* MgAl3Zn2In3Au (space group Immm): ML-r²SCAN −Re(ε)/Im(ε) at a wavelength of 633 nm 0.79
* C₂H₆NiO₆ (space group P2₁/c, no. 14): ML-r2SCAN+U+rVV10 shifted to the HSE06 gap direct absorption onset at α = 10 μm⁻¹ 6.81 eV
* In0.3125Ga0.6875Sb/In0.25Al0.1875Ga0.5625As0.125Sb0.875 on InP(001): ML-HSE06 + spin-orbit coupling estimated bandgap of In₀.₃₁₂₅Ga₀.₆₈₇₅Sb 0.373 eV
* InBiV₂O₈ (space group I4/mcm, no. 140): ML-r2SCAN shifted to the HSE06 gap long-wavelength refractive-index anisotropy 0.142